Surrogate-model predictions

ML-r2SCAN meta-GGA gives Fe interstitial migration in tetragonal O₄SiZr (I4₁/amd) (zircon-type, singly positive) a migration barrier of 0.45 eV. ML-estimated r2SCAN meta-GGA gives Ru interstitial migration in hexagonal BN (P6₃/mmc) (hexagonal, singly positive) a migration barrier of 0.42 eV. estimated r2SCAN meta-GGA predicts that Fe interstitial migration in Si (triply positive) has a migration barrier of 0.85 eV. surrogate r2SCAN meta-GGA predicts that the N–vacancy pair moving on the O sublattice in cubic In₂O₃ (Ia3̄) (bixbyite, triply positive) has a migration barrier of 1.48 eV. ML-HSE06 hybrid DFT predicts that the In–vacancy pair moving on the Hf sublattice in monoclinic HfO₂ (P2₁/c) (monoclinic, net charge -5) has a migration barrier of 2.37 eV. ML-predicted r2SCAN meta-GGA predicts that Si interstitial migration in tetragonal ordered In₀.₅Ga₀.₅As (P4̄m2) (ordered zinc-blende, net charge 0) has a migration barrier of 0.6 eV. surrogate HSE06 hybrid DFT gives Sb interstitial migration in hexagonal BeO (P6₃mc) (wurtzite, singly negative) a migration barrier of 1.45 eV. ML-predicted r2SCAN meta-GGA predicts that B interstitial migration in hexagonal N₄Si₃ (P6₃/m) (β-phase, triply positive) has a migration barrier of 0.65 eV. ML-r2SCAN meta-GGA predicts that Al interstitial migration in hexagonal MoS₂ (P6₃/mmc) (bulk 2H, triply positive) has a migration barrier of 1.21 eV. ML-r2SCAN meta-GGA predicts that Mn migration by the interstitial mechanism in Sc2O3 (Ia-3) (bixbyite, charge +2) has a migration barrier of 0.96 eV. ML-estimated r2SCAN meta-GGA predicts that Sn interstitial migration in SeZn (singly positive) has a migration barrier of 0.84 eV. ML-estimated r2SCAN meta-GGA gives the Pt–vacancy pair moving on the N sublattice in NTi a migration barrier of 3.71 eV.